| compound | space group | system | method | result |
|---|---|---|---|---|
| Mn<sub>2</sub>C | Pnnm | - | ML-DFT (PBEsol) | B<sub>0</sub> 251 GPa |
| V<sub>2</sub>MoAl | Ama2 | (010) surface plane | ML-RPBE | ΔE_H (RPBE) -0.86 eV |
| La(TeO<sub>4</sub>)F | Immm | - | ML-r2SCAN+U and HSE06 | high-frequency dielectric constant ε<sub>∞</sub> 2.86 |
| Sc<sub>4</sub>SiBRu<sub>2</sub> | P-4m2 | (101) surface plane | ML-DFT (r2SCAN) | work function 3.36 eV |